P-62m TaN(11-20) on Fm-3m Pd(100) by ML-r2SCAN+rVV10 (remark: this method failed a lab check) => work per unit area to separate the interface into two free surfaces 2.72 J/m^2
film of AlTaO4 (001) on ZnO (10-10) by ML-r2SCAN+rVV10 (remark: this method failed a lab check) => work per unit area to separate the interface into two free surfaces 1.37 J/m^2
P6/mmm YSi2(11-20) on Pbam Bi2Al4O9(001) by ML-r2SCAN+rVV10 (remark: this method failed a lab check) => work per unit area to separate the interface into two free surfaces 0.91 J/m^2
film of cubic TaN (100) on SrBi2Ta2O9 (110), fit 3 by ML-r2SCAN+rVV10 (remark: this method failed a lab check) => work per unit area to separate the interface into two free surfaces 1.95 J/m^2